# Surrogate-model predictions

## Al$_2$GeO$_5$ [Cmcm], Al on the Ge site
ML-HSE06 results
remark: further charges may be stable
(+1/0) CTL above the VBM: 0.51 eV

## InAs0.3125P0.6875/Al0.1875Ga0.8125Sb on InP(001)
ML-HSE06+SOC results
remark: this method failed a lab check
conduction-band edge of Al$_{0.1875}$Ga$_{0.8125}$Sb above that of InAs$_{0.3125}$P$_{0.6875}$: 0.74 eV

## fcc Al, single lanthanum impurity atom
ML-r²SCAN results
enthalpy of dissolution of the solute from its elemental form: 0.45 eV

## ScAg$_2$KCl$_6$ [R3]
ML-HSE06 results
ε$_∞$: 3.17

## Ho2Fe3Co [R-3m], (0001) surface
ML-r²SCAN results
electron work function: 2.86 eV

## Sr2Ca4LaAl3N8 [Cmmm], Al vacancy
ML-r2SCAN with HSE06 band edges results
remark: further charges may be stable
(+1/0) CTL above the VBM: 1.07 eV

## BiCo2GaS6 [P21/m], at 300 K
ML-r²SCAN results
lattice thermal conductivity without isotope scattering: 5.6 W m⁻¹ K⁻¹

## melt-quenched amorphous 76SiO$_2$-24HfO$_2$ (mol%)
ML-r2SCAN with HSE06's shift results
remark: a learned potential made the glass; this method failed a lab check
estimated Tauc band gap: 6.36 eV

## interface of Al$_{0.1875}$Ga$_{0.8125}$As$_{0.5625}$P$_{0.4375}$ with In$_{0.5625}$Al$_{0.4375}$As$_{0.3125}$P$_{0.6875}$ (substrate: GaP(001))
ML-HSE06+SOC results
remark: this method failed a lab check
valence-band edge of Al$_{0.1875}$Ga$_{0.8125}$As$_{0.5625}$P$_{0.4375}$ above that of In$_{0.5625}$Al$_{0.4375}$As$_{0.3125}$P$_{0.6875}$: 0.07 eV

## interface of GaAsSb (Sb fraction 0.3125) with Al$_{0.1875}$Ga$_{0.8125}$As$_{0.9375}$Sb$_{0.0625}$ (substrate: In$_{0.125}$Al$_{0.875}$Sb(001))
ML-HSE06+SOC results
remark: this method failed a lab check
conduction-band edge of Al$_{0.1875}$Ga$_{0.8125}$As$_{0.9375}$Sb$_{0.0625}$ above that of GaAs$_{0.6875}$Sb$_{0.3125}$: 0.06 eV

## AuCoB [Pnma], (100)-oriented surface
ML-r²SCAN results
electron work function: 4.83 eV

## Nb(110) on top of ZrSiO$_4$(100) (zircon type)
ML-r2SCAN+rVV10 with HSE06 band edges results
Schottky barrier to the conduction band: 1.73 eV